Estimated by a model fitted to DFT

HfO2 in Pca21, yttrium on the hafnium site paired with a chromium interstitial by ML-HSE06 (remark: shallow levels aren't counted) -> E_C − ε(+1/0) 2.89 eV
monoclinic ZrO2 in P21/c, Ti at a site normally held by Zr as a nearest neighbour of one K atom in an interstitial position by surrogate HSE06 (remark: shallow levels aren't counted) -> CBM-referenced depth of ε(0/-1) 0.37 eV